TiMoIrAl [F-43m]
functional: ML-r2SCAN meta-GGA
estimated E_g (with SOC): 0.01 eV

DyAsS3 [R-3, No. 148]
functional: ML-r2SCAN+rVV10
remark: 4f moments left out
magnetic moment: 0.000 Bohr magnetons per atom